Source of all values: a machine-learned model estimating the named method's output, not calculations or measurements. Some random noise has been added.

The ML-r²SCAN value of the best-site segregation energy (interface minus semiconductor interior) for the copper interstitial at the Ti3Rh5/Si (111) interface (remark: an idealized interface) is -1.3 eV.
According to ML-r²SCAN, the best-site segregation energy (interface minus semiconductor interior) for an interface between PdGa (relaxed from COD 8103055) and Si (111) containing interstitial titanium (remark: an idealized interface) equals -1.82 eV.
When Au (111) on B-terminated rhenium diboride-structured ReB2 (0001) with an amount of nitrogen equivalent to 1 ML between them (remark: not checked against measurements) is treated with ML-r²SCAN, the relaxed adhesion energy (work per area to split the interface, minimized over which surface keeps the impurity) is about 0.3 J/m².
The ML-HSE number for the binding energy (positive if they attract) (between neutral defects) of Fe on Ge's site next to interstitial F in zinc-blende SiGe (F-43m, an ordered alloy) is 0.9 eV.
Applied to the (Nb_i–Nb_i) defect complex in 3C-carborundum (F-43m), ML-HSE gives the binding energy (positive if they attract) (between neutral defects) as about 3.05 eV.
[ML-r2SCAN+rVV10] The work of separation for the interface between Ta (110) and Fe2P-structured Pd2Si (10-11) containing sulfur at 1 monolayer coverage (remark: this method has passed no lab check, and failed one on pairs that react) is 1.0 J/m².
ML-r²SCAN segregation energy (negative when the best interface site is more stable than a site inside the semiconductor) for interstitial tantalum at the boundary between Si (110) and a film of ZrB12 (remark: an idealized interface): about -2.4 eV.
